Machine-learning estimates for possibly hypothetical materials.

Formula & Functional & r2SCAN high-frequency relative permittivity \\
\hline
perovskite lanthanum tungsten nitride & ML-r2SCAN & 11 \\